Approximate values from a learned model for possibly hypothetical materials (not calculations).

We ran ML-r²SCAN+rVV10 on Cu2HgIn2O4 (Pm, monoclinic) and found that its estimated band gap is 0.00 eV.
When amorphous Si16Ge35Se49 is calculated with ML-r²SCAN+rVV10 (remark: a learned potential made the glass), the formation energy per atom (E_form) is -0.17 eV/atom.
We ran ML-r²SCAN+rVV10 on nickel(001) in contact with sodium oxide (111) (remark: this method failed a lab check) and found that its interfacial work of separation is 0.64 J m-2.
We ran ML-r²SCAN+rVV10 on scandium trialuminide (111) in contact with W-terminated ditungsten boride (001) (remark: this method failed a lab check) and found that its interfacial work of separation is 4.15 J m-2.